{"formula": "a-SiO2/(P,Tl)O_x/a-HfO2 (P:Tl = 75:25 in the interlayer)", "xc": "ML-r2SCAN", "remark": "a learned potential made the glass; this method failed a lab check; the HfO2 is largely crystalline", "threshold shift [V]": -0.810}
{"formula": "Cs2S2 (dicesium disulfide)", "sg": "P63/mmc, #194", "xc": "ML-r2SCAN", "electronic permittivity by r2SCAN": 3.22}
{"formula": "InScSe2", "sg": "R-3m, #166", "xc": "ML-r2SCAN", "hole mass [m_e]": 0.221}
{"formula": "BiIrS", "sg": "P213", "case": "In on S's site", "xc": "ML-r2SCAN with HSE06 band edges", "remark": "further charges may be stable", "transition level above valence band (+1/0) [eV]": 0.23}
{"formula": "cubic YP(100)/trigonal Hf2N2S(01-11)", "xc": "ML-r2SCAN+rVV10 with HSE06 band edges", "remark": "this method failed a lab check", "electron barrier [eV]": 0.61}
{"formula": "Sc2Ba7Se6F8", "sg": "C2/m, #12", "case": "neutral Vac_Se, Se-rich regime", "xc": "ML-r2SCAN", "defect formation energy [eV]": 4.20}
{"formula": "cubic YH2(110)/cubic AlP(110)", "xc": "ML-r2SCAN+rVV10 with HSE06 band edges", "remark": "this method failed a lab check", "electron barrier [eV]": 0.45}
{"formula": "Ge2SeS", "sg": "P-4m2, #115", "case": "S_Ge", "xc": "ML-r2SCAN+rVV10 with HSE06 band edges", "remark": "further charges may be stable", "transition level above valence band (0/-1) [eV]": 0.27}
{"formula": "Ir(100)/1L SnSe2 contact", "xc": "ML-r2SCAN+rVV10 with HSE06 band edges", "remark": "this method failed a lab check", "electron barrier [eV]": 0.27}
{"formula": "Ru(0001) on Li2O(111) (antifluorite structure)", "xc": "ML-r2SCAN+rVV10 with HSE06 band edges", "electron barrier [eV]": 5.19}
{"formula": "VSrF6", "sg": "P-1, #2", "xc": "ML-r2SCAN+U+rVV10", "mean electron mass [electron masses]": 14.1}
{"formula": "Pd4AuAl", "sg": "C2/m", "xc": "ML-r2SCAN", "resistivity at 300 K [μΩ cm]": 5.5}
{"formula": "MnCoCa14O16", "sg": "Pmmm, #47", "case": "at a temperature of 300 K", "xc": "ML-r2SCAN+U", "isotopically pure lattice thermal conductivity [W/(m K)]": 10.3}
{"formula": "AgZn2InSe4", "sg": "I-42m", "case": "neutral In vacancy, In-rich", "xc": "ML-r2SCAN", "defect formation energy [eV]": 3.96}
{"formula": "CoFrO2", "sg": "Cmcm, #63", "xc": "ML-r2SCAN+U", "shear modulus [GPa]": 15.1}
{"formula": "Al8GaAu4Sr", "sg": "P4mm, #99", "case": "(100) slab", "xc": "ML-r2SCAN+rVV10", "work function [eV]": 4.31}